Machine-learning estimates, not calculations

[ML-r2SCAN+rVV10] Ti(10-11) [P63/mmc]/TmAu(110) [Pm-3m] interface: work of separation (WoS) = 3.1 J/m^2
[ML-r2SCAN+rVV10] Hf2Ge(211) [I4/mcm]/Cs2O(0001) [R-3m] interface (remark: this method failed a lab check: work of separation): work of separation (WoS) = 0.5 J/m^2
[ML-r2SCAN+rVV10] RbHoS2(10-14) [R-3m]/In6S7(001) [P21/m] interface: work of separation (WoS) = 0.6 J/m^2
[ML-r2SCAN+rVV10] Fm-3m CoSi2(111) on I-42d CuGaSe2(101) (remark: this method failed a lab check: work of separation): work of separation (WoS) = 1.3 J/m^2
[ML-r2SCAN+rVV10] Fm-3m Pd(110) on F-43m GaP(110) (remark: this method failed a lab check: work of separation): work of separation (WoS) = 2.7 J/m^2
[ML-r2SCAN+rVV10] CaF2(110) [Fm-3m]/K2Se(111) [Fm-3m] interface: work of separation (WoS) = 0.4 J/m^2
[ML-r2SCAN+rVV10] ScB2(0001) [P6/mmm]/HfRu(100) [Pm-3m] interface: work of separation (WoS) = 6.2 J/m^2
[ML-r2SCAN+rVV10] Y3Ge5(001) [Fdd2]/PbTiO3(100) [P4mm] interface (remark: this method failed a lab check: work of separation): work of separation (WoS) = 1.2 J/m^2
[ML-r2SCAN+rVV10] interface between AgMg(110) and HfGeO4(001) (remark: this method failed a lab check: a work of adhesion's change between two substrates): interfacial cleavage energy = 1.5 J/m^2
[ML-r2SCAN+rVV10] SiGe(110) [F-43m]/RbLaO2(10-14) [R-3m] interface: work of separation (WoS) = 0.7 J/m^2
[ML-r2SCAN+rVV10] Mo2N(100) [I41/amd]/Mo3B2(110) [P4/mbm] interface: work of separation (WoS) = 4.6 J/m^2
[ML-r2SCAN+rVV10] MoC(11-20) [P-6m2]/NiGe(001) [Pnma] interface: work of separation (WoS) = 3.1 J/m^2